Surrogate-model predictions

According to ML-estimated HSE06 hybrid DFT, a F$_{\mathrm{O}}$-S$_{\mathrm{O}}$ pair in cubic Y$_{2}$O$_{3}$ (remark: shallow levels aren't counted) has a transition level above valence band (+1/-1) of 5 eV.

According to surrogate HSE06 hybrid DFT, a Be$_{\mathrm{i}}$-K$_{\mathrm{i}}$ pair in cubic GaAs (remark: shallow levels aren't counted) has a transition level above valence band (+3/+1) of 0.64 eV.

At the estimated HSE06 hybrid DFT level, a C$_{\mathrm{O}}$-Sr$_{\mathrm{Al}}$ pair in α-Al$_{2}$O$_{3}$ in R$\bar{3}$c, no. 167 (remark: shallow levels aren't counted) shows a transition level below conduction band (+3/+2) of 5.69 eV.

At the ML-HSE06 hybrid DFT level, a Hf$_{\mathrm{Ga}}$-Li$_{\mathrm{i}}$ pair in wurtzite GaN in P6$_{3}$mc, no. 186 shows a binding energy (positive if they attract) (between neutral defects) of -0.39 eV.

At the surrogate HSE06 hybrid DFT level, a Be$_{\mathrm{Si}}$-Mg$_{\mathrm{Si}}$ pair in alpha-quartz SiO$_{2}$ shows a binding energy (positive if they attract) (Fermi level at the valence band's top) of 2.29 eV.

According to ML-estimated r2SCAN meta-GGA, interstitial Te (Te$_{\mathrm{i}}$) diffusion in bixbyite In$_{2}$O$_{3}$ (q=+2) has a migration barrier of 1.29 eV.

According to ML-estimated HSE06 hybrid DFT, interstitial Cu (Cu$_{\mathrm{i}}$) diffusion in rhombohedral TaLiO$_{3}$ (q=0) has a migration barrier of 0.72 eV.

According to surrogate HSE06 hybrid DFT, an As$_{\mathrm{O}}$-Mg$_{\mathrm{Hf}}$ pair in ZrHfO$_{4}$ in Pc, no. 7 (an ordered alloy) (remark: shallow levels aren't counted) has a transition level above valence band (-1/-3) of 3.13 eV.